Estimates for ideal, clean interfaces

surrogate r2SCAN+rVV10 predicts that tetragonal Mo5Si3(101) grown on orthorhombic Sr2Sn(100) (remark: this method failed a lab check: work of separation) has a work of separation of 1.9 J/m2. surrogate r2SCAN+rVV10 predicts that Cmcm ScGe2(010) on P63/mmc NiAs(10-11) has a work of separation of 2.82 J/m2. surrogate r2SCAN+rVV10 gives Fd-3m LaPt2(100) on P63/mcm Zr5Ge3(10-10) a work of separation of 3.17 J/m2. surrogate r2SCAN+rVV10 gives tetragonal WSi2(110) grown on cubic Pt(100) a work of separation of 4.98 J/m2. surrogate r2SCAN+rVV10 gives rhombohedral AlF3(0001) grown on rhombohedral TeO3(0001) a work of separation of 1.91 J/m2. surrogate r2SCAN+rVV10 predicts that Pm-3m FeNi3(110) on Fd-3m LiGa(110) has a work of separation of 3.24 J/m2. surrogate r2SCAN+rVV10 gives orthorhombic Y4C5(110) grown on hexagonal YCu5(10-10) a work of separation of 2.09 J/m2. surrogate r2SCAN+rVV10 gives tetragonal V3S(110) grown on orthorhombic Mo2C(010) a work of separation of 4.06 J/m2. surrogate r2SCAN+rVV10 gives P42/mnm CrO2(101) on Cmcm KCuO2(010) (remark: this method failed a lab check: work of separation) a work of separation of 0.67 J/m2. surrogate r2SCAN+rVV10 predicts that cubic MgPd(100) grown on tetragonal K2PtCl4(001) (remark: this method failed a lab check: work of separation) has a work of separation of 0.45 J/m2. surrogate r2SCAN+rVV10 predicts that P63/mmc NiAs(10-10) on P63mc Ru7B3(0001) has a work of separation of 3.3 J/m2. surrogate r2SCAN+rVV10 gives tetragonal CuAl2(110) grown on tetragonal NiF2(101) (remark: this method failed a lab check: work of separation) a work of separation of 1.02 J/m2. surrogate r2SCAN+rVV10 gives P-62m SrAs(10-10) on F-43m InAs(110) a work of separation of 0.96 J/m2. surrogate r2SCAN+rVV10 gives cubic La(110) grown on orthorhombic BaAg2(112) a work of separation of 1.54 J/m2. surrogate r2SCAN+rVV10 gives Rh(111) on YTaO4(−111) (M′-fergusonite structure) (remark: this method failed a lab check: a work of adhesion's change between two substrates) a work of separation of 1.17 J/m2. surrogate r2SCAN+rVV10 gives hexagonal Os(0001) grown on hexagonal ScTe(10-11) a work of separation of 3.23 J/m2. surrogate r2SCAN+rVV10 predicts that P-62m Pd2Ge(11-21) on Pnma YF3(111) (remark: this method failed a lab check: work of separation) has a work of separation of 0.52 J/m2. surrogate r2SCAN+rVV10 predicts that Ni(111) deposited on Cu2O(111) (remark: this method failed a lab check: a work of adhesion's change between two substrates) has a work of separation of 2.39 J/m2. surrogate r2SCAN+rVV10 gives cubic La(100) grown on hexagonal Be(10-10) a work of separation of 2.99 J/m2. surrogate r2SCAN+rVV10 gives P4/nmm BiOI(001) on P42/nmc HfO2(001) a work of separation of 0.2 J/m2. surrogate r2SCAN+rVV10 predicts that cubic TiC(100) grown on tetragonal SrNb4O6(001) has a work of separation of 2.24 J/m2. surrogate r2SCAN+rVV10 gives tetragonal Sn(100) grown on hexagonal BaTiSi3O9(0001) (remark: this method failed a lab check: work of separation) a work of separation of 0.99 J/m2. surrogate r2SCAN+rVV10 predicts that cubic ScAl3(110) grown on cubic AlAs(100) (remark: this method failed a lab check: work of separation) has a work of separation of 1.95 J/m2. surrogate r2SCAN+rVV10 predicts that P-6m2 TaN(10-10) on P42/mnm RuO2(110) has a work of separation of 2.21 J/m2.